Within ML-r²SCAN, the neutral oxygen vacancy (VO) in rhombohedral calcium thorium lead oxide (CaThPb3O9) (R-3) (μ_O at the O-rich limit) is found to have an energy of formation of 2.14 eV.
The neutral sulfur vacancy (VS) in tetragonal AgAl2Sc4Y3S14 (P42/mnm) (μ_S at the S-rich limit) was studied in ML-r²SCAN, where its energy of formation equals 3.02 eV.
A neutral O vacancy in Li3NdOTeSe (P4/nmm) (O-rich) was studied in ML-r²SCAN, where its energy of formation equals 6.96 eV.
Within ML-r²SCAN, a neutral F vacancy in HgGa2Sn2O7F2 (Pnma) (F-rich) is found to have an energy of formation of 3.84 eV.
Within ML-r2SCAN+rVV10, the neutral selenium vacancy (VSe) in trigonal lead magnesium selenide (Pb2MgSe3) (P-3m1) (μ_Se at the Se-rich limit) is found to have an energy of formation of 2.73 eV.
A neutral Sb vacancy in Ru2Pd3Sb5 (Pnma) (Sb-rich) was studied in ML-r²SCAN, where its energy of formation equals 2.20 eV.
The neutral iron vacancy (VFe) in orthorhombic Li2FeCo3 intermetallic (Cmmm) (μ_Fe at the Fe-rich limit) was studied in ML-r²SCAN, where its energy of formation equals 1.62 eV.
The neutral palladium vacancy (VPd) in L12-ordered Pd3Ni (μ_Pd at the Pd-rich limit) was studied in ML-r²SCAN, where its energy of formation equals 1.22 eV.
Within ML-r²SCAN, the neutral iodine vacancy (VI) in trigonal PtCsIO6 (P312) (μ_I at the I-rich limit) is found to have an energy of formation of 6.10 eV.
Within ML-r²SCAN, a neutral Sn vacancy in In4SnO7 (Pmn21) (Sn-rich) is found to have an energy of formation of 4.12 eV.
Within ML-r²SCAN, a neutral N vacancy in V2ReN3 (P-6m2) (N-rich) is found to have an energy of formation of 1.00 eV.
Within ML-r²SCAN, the neutral indium vacancy (VIn) in orthorhombic Ba3PdIn2 intermetallic (Pnma) (μ_In at the In-rich limit) is found to have an energy of formation of 1.15 eV.
Within ML-r²SCAN, the neutral palladium vacancy (VPd) in hexagonal strontium palladium silicide (SrPd2Si3) (P6/mmm) (μ_Pd at the Pd-rich limit) is found to have an energy of formation of 1.81 eV.
Within ML-r²SCAN, the neutral selenium vacancy (VSe) in cubic hafnium diselenide (Fd-3m) (μ_Se at the Se-rich limit) is found to have an energy of formation of 3.22 eV.
The neutral scandium vacancy (VSc) in hexagonal dysprosium scandium aluminum sulfide (Dy3ScAlS7) (P63) (μ_Sc at the Sc-rich limit) was studied in ML-r2SCAN+rVV10, where its energy of formation equals 2.46 eV.
Within ML-r²SCAN, the neutral ytterbium vacancy (VYb) in monoclinic YbZr3 intermetallic (C2/m) (μ_Yb at the Yb-rich limit) is found to have an energy of formation of 2.17 eV.
The neutral gold vacancy (VAu) in orthorhombic strontium yttrium gold germanide (SrYAuGe3) (Fmmm) (μ_Au at the Au-rich limit) was studied in ML-r²SCAN, where its energy of formation equals 1.30 eV.
A neutral Ca vacancy in CaRh6Ge4 (P-6m2) (Ca-rich) was studied in ML-r²SCAN, where its energy of formation equals 3.76 eV.
Within ML-HSE06, the neutral oxygen vacancy (VO) in monoclinic MgAg2GeO4 (Pc) (μ_O at the O-rich limit) is found to have an energy of formation of 3.11 eV.
The neutral silver vacancy (VAg) in tetragonal Sc4AgZn5 intermetallic (P4/mmm) (μ_Ag at the Ag-rich limit) was studied in ML-r²SCAN, where its energy of formation equals 0.96 eV.
The neutral nitrogen vacancy (VN) in hexagonal indium hafnium nitride (InHf2N3) (P63mc) (μ_N at the N-rich limit) was studied in ML-r²SCAN, where its energy of formation equals 2.86 eV.
Within ML-r²SCAN, the neutral sulfur vacancy (VS) in orthorhombic thorium copper sulfide (Th4CuS2) (Cmcm) (μ_S at the S-rich limit) is found to have an energy of formation of 4.72 eV.
Within ML-r²SCAN, the neutral palladium vacancy (VPd) in orthorhombic PrPdTi intermetallic (Imm2) (μ_Pd at the Pd-rich limit) is found to have an energy of formation of 2.54 eV.
Within ML-r²SCAN, the neutral tin vacancy (VSn) in monoclinic Sc6Pt5Sn intermetallic (P2/m) (μ_Sn at the Sn-rich limit) is found to have an energy of formation of 0.99 eV.